# Neural-network predictions for known or invented materials (not calculations)

[ML-DFT (r2SCAN)] tetragonal Y2Co3B6Pt4 in P4/mbm: resistivity times mean free path along best axis = 18.7 ×10⁻¹⁶ Ω m²
[ML-DFT (r2SCAN)] orthorhombic La6Pt4Bi in Cmcm: resistivity times mean free path along best axis = 24.7 ×10⁻¹⁶ Ω m²
[ML-DFT (r2SCAN)] tetragonal Zr5Ni4P4 in I4/m: resistivity times mean free path along best axis = 13.7 ×10⁻¹⁶ Ω m²
[ML-DFT (r2SCAN)] hexagonal Ti2Ta2SiB6 in P-6m2: resistivity times mean free path along best axis = 16.8 ×10⁻¹⁶ Ω m²
[ML-DFT (r2SCAN)] tetragonal CrBe12 in I4/mmm: resistivity times mean free path along best axis = 14.2 ×10⁻¹⁶ Ω m²
[ML-r²SCAN+rVV10] hexagonal Rb2Mo3As3 in P-6m2: resistivity times mean free path along best axis = 36.3 ×10⁻¹⁶ Ω m²
[ML-DFT (r2SCAN)] orthorhombic Zr2PdZn3 in Fmmm: resistivity times mean free path along best axis = 8.2 ×10⁻¹⁶ Ω m²
[ML-DFT (r2SCAN)] hexagonal BaCa2Ga6 in P6/mmm: resistivity times mean free path along best axis = 20.0 ×10⁻¹⁶ Ω m²
[ML-DFT (r2SCAN)] Pd5Au6Mn in Cmmm: resistivity times mean free path along best axis = 11.9 ×10⁻¹⁶ Ω m²
[ML-DFT (r2SCAN)] trigonal CaZn2Sb2 in P-3m1: resistivity times mean free path along best axis = 227 ×10⁻¹⁶ Ω m²
[ML-DFT (r2SCAN)] orthorhombic Sc6NiAl5 in Cmmm: resistivity times mean free path along best axis = 22.9 ×10⁻¹⁶ Ω m²
[ML-DFT (r2SCAN)] tetragonal ScTi17Mn12Cr3Ag in I4/mmm: resistivity times mean free path along best axis = 12.1 ×10⁻¹⁶ Ω m²
[ML-DFT (r2SCAN)] orthorhombic GaCu2W4 in Pnma: resistivity times mean free path along best axis = 13.0 ×10⁻¹⁶ Ω m²
[ML-DFT (r2SCAN)] rhombohedral Ba3Co8Ag in R3m: resistivity times mean free path along best axis = 23.2 ×10⁻¹⁶ Ω m²
[ML-DFT (r2SCAN)] monoclinic Nb6N5 in C2/m: resistivity times mean free path along best axis = 12.2 ×10⁻¹⁶ Ω m²
[ML-DFT (r2SCAN)] tetragonal Mg2MnAg6 in P4_2/mnm: resistivity times mean free path along best axis = 12.5 ×10⁻¹⁶ Ω m²
[ML-DFT (r2SCAN)] tetragonal CaCu2In2 in I4/mmm: resistivity times mean free path along best axis = 9.6 ×10⁻¹⁶ Ω m²
[ML-DFT (r2SCAN)] tetragonal GaNiIrB2 in I-4m2: resistivity times mean free path along best axis = 17.6 ×10⁻¹⁶ Ω m²
[ML-DFT (r2SCAN)] Sr2Ir3CaSn4 in P-4m2: resistivity times mean free path along best axis = 13.1 ×10⁻¹⁶ Ω m²
[ML-DFT (r2SCAN)] orthorhombic W2OB6 in Pbam: resistivity times mean free path along best axis = 21.2 ×10⁻¹⁶ Ω m²
[ML-DFT (r2SCAN)] tetragonal NaGaCuGe2 in I-4m2: resistivity times mean free path along best axis = 16.7 ×10⁻¹⁶ Ω m²
[ML-DFT (r2SCAN)] BaCa2Au in Cmcm: resistivity times mean free path along best axis = 21.6 ×10⁻¹⁶ Ω m²
[ML-DFT (r2SCAN)] Pd2PtGe3 in Fmmm: resistivity times mean free path along best axis = 12.4 ×10⁻¹⁶ Ω m²
[ML-DFT (r2SCAN)] tetragonal LaNi2N2 in P4/nmm: resistivity times mean free path along best axis = 13.5 ×10⁻¹⁶ Ω m²
[ML-DFT (r2SCAN)] hexagonal Mn2Sn in P-62m: resistivity times mean free path along best axis = 15.5 ×10⁻¹⁶ Ω m²
[ML-DFT (r2SCAN)] tetragonal Ba6Tm5Si3Sb6 in I4mm: resistivity times mean free path along best axis = 61.5 ×10⁻¹⁶ Ω m²
[ML-DFT (r2SCAN)] monoclinic La14Zr2Al7FeGe24 in C2: resistivity times mean free path along best axis = 40.3 ×10⁻¹⁶ Ω m²
[ML-DFT (r2SCAN)] tetragonal MgPd8P2 in P4/mbm: resistivity times mean free path along best axis = 16.1 ×10⁻¹⁶ Ω m²
[ML-DFT (r2SCAN)] monoclinic PuMnZnTeS2 in P2: resistivity times mean free path along best axis = 204 ×10⁻¹⁶ Ω m²
[ML-DFT (r2SCAN)] orthorhombic Hf4Ra4Al3 in Immm: resistivity times mean free path along best axis = 22.5 ×10⁻¹⁶ Ω m²
[ML-r²SCAN+rVV10] orthorhombic Sc4PBr6 in Pbam: resistivity times mean free path along best axis = 21.8 ×10⁻¹⁶ Ω m²
[ML-DFT (r2SCAN)] orthorhombic Mn3Au5 in Cmmm: resistivity times mean free path along best axis = 14.1 ×10⁻¹⁶ Ω m²